These calculated values have been blurred a little, so none is exact.

The table lists the approximate HSE06 binding energy (positive if they attract) (between neutral defects) for a Sn–F defect pair (SnHf–FO) in m-HfO2 as 1.57 eV.
In approximate HSE06, the binding energy (positive if they attract) (between neutral defects) associated with a Cl–Cl defect pair (ClSe–ClSe) in 2H-Se2W is about 0.3 eV.
This section concerns a H–vacancy defect pair (H_i–Vac_Se) in cubic SeZn, whose binding energy (positive if they attract) (between neutral defects) in approximate HSE06 is 2.15 eV.
We report the approximate HSE06 binding energy (positive if they attract) (between neutral defects) for an O–As defect pair (OC–AsC) in diamond (C) (remark: As_C–O_C(0) has rearranged away from the named sites) as 4.9 eV.
